Surrogate-model predictions

A nearest-neighbor pair of magnesium replacing an aluminum atom and substitutional magnesium on the aluminum sublattice in alpha-Al2O3 in R-3c was studied in ML-HSE06 (remark: shallow levels aren't counted), where its transition level for 0/-1 relative to the VBM equals 0.9 eV. A nearest-neighbor pair of an O atom at an interstitial site and B at a Hf site in polar orthorhombic HfO2 in Pca21 was studied in ML-HSE06 (remark: shallow levels aren't counted), where its ε(+2/+1) − E_V equals 0.79 eV. C on O's site next to Ta on In's site in bixbyite In2O3 in Ia-3 was studied in estimated HSE06 (remark: shallow levels aren't counted), where its +1/0 ionization level above the VBM equals 2.36 eV. The N_C-Cl_i complex in 4H-SiC was studied in ML-predicted HSE06 (remark: shallow levels aren't counted), where its ε(+2/0) referenced to the valence band edge equals 1.69 eV. Within surrogate HSE06, a complex of carbon in place of one oxygen atom and an O_i interstitial in α-quartz SiO2 (remark: shallow levels aren't counted) is found to have a transition level above valence band (+1/0) of 2.73 eV. Te in place of one C atom paired with an extra, interstitial F atom in diamond (C) was studied in ML-estimated HSE06 (remark: shallow levels aren't counted), where its thermodynamic 0/-1 level above the valence band equals 4.27 eV. Within ML-predicted HSE06, the Cr_i defect in the first coordination shell of Si at a site normally held by Ti in rutile TiO2 (remark: shallow levels aren't counted) is found to have a +4/+3 charge-state transition energy above the VBM of 0.3 eV. C at an O site next to Y substituting for Ga in β-Ga2O3 was studied in ML-predicted HSE06 (remark: shallow levels aren't counted), where its thermodynamic charge transition level (0/-1) from the valence band equals 3.68 eV. The oxygen self-interstitial complexed with interstitial vanadium in baddeleyite (zirconium dioxide) was studied in ML-predicted DFT-HSE06 (remark: shallow levels aren't counted), where its charge-state transition level (0/-1) referenced to the VBM equals 3.75 eV. A nearest-neighbor pair of an O interstitial and a Ti atom occupying an In site in crystalline InGaZnO4, with Ga and Zn ordered in rows was studied in ML-estimated HSE06 (remark: shallow levels aren't counted), where its transition level above valence band (+2/+1) equals 0.22 eV. Within ML-estimated HSE06, the Sr-on-Ge substitution with a vacancy left by a missing Ge atom as its nearest neighbour in α-quartz GeO2 (remark: shallow levels aren't counted) is found to have a ε(0/-1) above the valence band maximum of 2.78 eV. Ni at an interstitial site with the La_i defect as its nearest neighbour in hexagonal La2O3 was studied in surrogate HSE06 (remark: shallow levels aren't counted), where its thermodynamic +5/+4 level above the valence band equals 1.85 eV. Within ML-estimated HSE06, C on N's site next to interstitial Cl in α-GaN (remark: shallow levels aren't counted) is found to have a position of the +2/+1 level above the VBM of 0.1 eV. Within ML-estimated HSE06, the 1NN complex of one B atom in place of a host Si atom with the Sb-on-Si substitution in β-Si3N4 (remark: shallow levels aren't counted) is found to have a +1/0 thermodynamic level (from VBM) of 0.24 eV. Within ML-predicted HSE06, the Mo_B-S_N pair in BN in F-43m (remark: shallow levels aren't counted) is found to have a thermodynamic 0/-1 level above the valence band of 5.56 eV.